ML estimates for known or invented materials (not simulated directly):

When the germanium telluride (100) [Fm-3m]/Ba2BiSbO6(10-14) [R-3] heterointerface is calculated with ML-r²SCAN+rVV10 with HSE06 band edges, the valence-band offset (GeTe minus Ba2BiSbO6) is 2.0 eV. We ran ML-r²SCAN+rVV10 with HSE06 band edges on the lanthanum oxyorthosilicate (100) [P2_1/c]/copper cadmium germanium selenide (001) [I-42m] heterointerface and found that its valence-band offset (La2SiO5 minus Cu2CdGeSe4) is -2.3 eV.